Estimates, from a fitted model

compound | ML-estimated highest phonon frequency [cm⁻¹]
YAg<sub>2</sub>Ge<sub>2</sub> (yttrium silver germanide) 275
AgIO<sub>8</sub>SSb<sub>2</sub> 1165
K<sub>6</sub>Mo<sub>10</sub>O<sub>33</sub> (potassium molybdenum oxide) 993
Er<sub>2</sub>Ti<sub>4</sub>Al<sub>3</sub>C<sub>3</sub> (erbium titanium aluminum carbide) 625
CaSnF<sub>4</sub> (calcium tin fluoride) 475
Mn3Bi2H26Se8P10 2055
Re3Ni8B3 571
Cs<sub>2</sub>KScF<sub>6</sub> (cesium potassium scandium fluoride) 493
CdO<sub>4</sub>Se 895
K<sub>2</sub>NaGa<sub>0.99</sub>Pt<sub>0.01</sub>F<sub>6</sub> 554
ZnCu5O6 611
intermetallic FeNb<sub>2</sub> 294
Bi<sub>2</sub>Sc<sub>4</sub>O<sub>9</sub> (bismuth scandium oxide) 764
cubic MgO<sub>6</sub>Sr<sub>2</sub>Te (space group Fm-3m) 797
La5Rh3 164
Fe<sub>0.03</sub>Co<sub>0.97</sub>S (iron cobalt sulfide) 351
Cs5Hf2HgBr15 223
F<sub>2</sub>H<sub>4</sub>Ni<sub>3</sub>O<sub>12</sub>P<sub>3</sub>Rb 2146
Ba<sub>2</sub>MoO<sub>5</sub> (barium molybdenum oxide) 870
CaSi4Cu3O12 1005
Ni0.96Zr0.04As2 302
AgCl<sub>3</sub>H<sub>2</sub>O<sub>9</sub> 1951
CaIr<sub>0.55</sub>Pt<sub>0.45</sub>O<sub>3</sub> (calcium iridium platinum oxide) 679
BaCaCr<sub>2</sub>O<sub>8</sub> 952